crystal & space group & theory & VB1–VB2 splitting in the spin channel of the VBM [eV] \\
\hline
CuH8B10O4F6 & P-1 & ML-r2SCAN+rVV10 & 0.42 \\
FeV(Nb$_{2}$O$_{7}$)$_{2}$ & No. 1 & ML-r2SCAN+U & 0.02 \\
MgMnF$_{5}$ & No. 15 & ML-r2SCAN+U & 0.83 \\
Cs$_{2}$MnAuSe$_{4}$ & No. 38 & ML-r2SCAN+rVV10 & 0.02 \\
PuSBr & No. 216 & ML-r2SCAN & 0.01 \\
Sr2CuSc3O8 & Cm & ML-r2SCAN & 0.16 \\
KNa$_{4}$Fe$_{6}$WCl$_{22}$ & No. 2 & ML-r2SCAN+rVV10 & 0.21 \\
Pb2CoHfO8 & Cmmm & ML-r2SCAN+U & 0.13 \\
Bi$_{6}$TiV$_{2}$O$_{16}$ & No. 5 & ML-r2SCAN & 0.04 \\
Na$_{2}$SrNiV$_{2}$O$_{8}$ & No. 14 & ML-r2SCAN+U & 0.00 \\
NiTc$_{2}$O$_{8}$ & No. 12 & ML-r2SCAN+U & 0.05 \\
UNa$_8$Te$_6$ & R$\bar{3}$ & ML-r2SCAN & 0.02 \\